| Formula | Space group | Case | Theory | Remark | (0/−) acceptor level above the valence band [eV] |
|---|---|---|---|---|---|
| BeCdSn₂As₄ | I4̄, tetragonal | O_{As} defect | ML-HSE | further charges may be stable | 0.25 |
| CdAlPSe | R3m, rhombohedral | N_{Se} defect | ML-HSE | further charges may be stable | 0.19 |
| CaTaIn₂ClO₆ | C2/c, monoclinic | In_{Ca} defect | ML-r2SCAN with HSE06 band edges | further charges may be stable | 3.79 |
| AuInS₂ | R3̄m, rhombohedral | Au_{S} defect | ML-HSE | further charges may be stable | 1.23 |
| Be₂Ge₂AsP₃ | C2, monoclinic | V_{Ge} defect | ML-r2SCAN with HSE06 band edges | further charges may be stable | 1.38 |
| SrMg₂Si₂O₇ | Pmn2₁, orthorhombic | Oᵢ defect | ML-r2SCAN with HSE06 band edges | further charges may be stable | 2.87 |
| Cu₂CdGeTe₃S | Cm, monoclinic | N_{S} defect | ML-r2SCAN+rVV10 with HSE06 band edges | further charges may be stable | 0.02 |
| Cs₄AuSn₃ | I4̄, tetragonal | V_{Au} defect | ML-r2SCAN with HSE06 band edges | further charges may be stable | 0.69 |
| Ag6CuF8 | C2/m | F vacancy | ML-r2SCAN with HSE06 band edges | further charges may be stable | 1.85 |
| CBTS | P3₁21, trigonal | Mn_{Sn} defect | ML-r2SCAN with HSE06 band edges | further charges may be stable | 0.80 |
| LiSbSe₂ | Pnma, orthorhombic | C_{Sb} defect | ML-r2SCAN+rVV10 with HSE06 band edges | further charges may be stable | 0.43 |
| Li6MgTe4 | R-3m | Fe on Li's site | ML-r2SCAN+rVV10 with HSE06 band edges | further charges may be stable | 2.68 |
| Sr2MgAlN3 | P21/c | Sr vacancy | ML-DD-RSH-CAM | further charges may be stable | 0.85 |
| SbNF₂ | Cmc2₁, orthorhombic | V_{F} defect | ML-r2SCAN+rVV10 with HSE06 band edges | further charges may be stable | 2.81 |
| Mg₂GaTaN₄ | Pmn2₁, orthorhombic | Ga_{N} defect | ML-DD-RSH-CAM | further charges may be stable | 3.69 |
| SrAgP | P63/mmc | C on P's site | ML-HSE | further charges may be stable | 0.00 |
| GaAs₂ | P2₁/c, monoclinic | Te_{As} defect | ML-DD-RSH-CAM | further charges may be stable | 1.06 |
| BeGeAs2 | I-42d | Li on Be's site | ML-r2SCAN+rVV10 with HSE06 band edges | further charges may be stable | 0.03 |
| alpha-magnesium sulfate | - | N_{O} defect | ML-HSE | further charges may be stable | 3.02 |
| Na2Se2 | P-62m | C on Se's site | ML-DD-RSH-CAM | further charges may be stable | 2.37 |
| CuInAsO₃I | P1̄, triclinic | Co_{Cu} defect | ML-r2SCAN with HSE06 band edges | further charges may be stable | 2.09 |
| AuGaSiO₅ | Cmcm, orthorhombic | Fe_{Ga} defect | ML-HSE | further charges may be stable | 2.47 |
| Cu₂BeSiS₄ | Pmn2₁, orthorhombic | Eu_{Be} defect | ML-DD-RSH-CAM | further charges may be stable | 2.83 |
| SnNb2O7 | Cmmm | Nb on O's site | ML-HSE | further charges may be stable | 2.91 |
| Rb₂LaTa₂O₈ | Pm, monoclinic | Ta_{Rb} defect | ML-r2SCAN with HSE06 band edges | further charges may be stable | 2.83 |
| aluminum arsenide | F4̄3m, cubic | O_{As} defect | ML-DD-RSH-CAM | further charges may be stable | 1.61 |
| double perovskite strontium yttrium tantalate | - | W_{Ta} defect | ML-HSE | further charges may be stable | 4.52 |
| tellurium | R3̄, rhombohedral | P_{Te} defect | ML-HSE | further charges may be stable | 0.00 |
| Cd2Sn2AsP3 | C2 | Li on Cd's site | ML-r2SCAN with HSE06 band edges | further charges may be stable | 0.00 |
| defect chalcopyrite zinc indium selenide | - | P_{Se} defect | ML-HSE | further charges may be stable | 0.93 |
| SiB₂O₅ | Cmc2₁, orthorhombic | Bᵢ defect | ML-DD-RSH-CAM | further charges may be stable | 7.29 |
| Zn2AlO2N | Cmc21 | Pd on Al's site | ML-r2SCAN with HSE06 band edges | further charges may be stable | 2.52 |